These notes report only estimates from a machine-learned model of what the named methods would give, not calculations or measurements. Some random noise has been added.

The predicted work of separation (relaxed, with the impurity staying on whichever surface gives the lower energy) for a film of vanadium (110) on nickel disilicide (110) with Cl at 3.7 atoms per nm² at the interface (remark: not checked against measurements), using ML-predicted r²SCAN, is about 1.2 J m-2.
Method: ML-predicted HSE; property: association energy (energy released on pairing) for neutral defects; structure: Sn on the In site neighboring Si on the Ga site (SnIn–SiGa) in InGaZnO4 (No. 10, ordered alloy); value: about 0.2 eV.
For reference, the ML-predicted r²SCAN dopant segregation energy (positive if the dopant prefers the semiconductor interior to every interface site) for Zn on a host lattice site sitting between the dinickel silicide film and the germanium (111) surface (remark: an idealized interface) is -1.3 eV.
If ML-predicted HSE is used for a vacancy whose nearest neighbours include two Se and one As in diamond cubic Si, the resulting full dissociation energy (cost of separating the cluster into a vacancy and individual dopants, all neutral) is 7.40 eV.
